ML-r²SCAN+rVV10 predicts that Au2NbBr2Cl4 (#12) has a mh* of 3 m_e.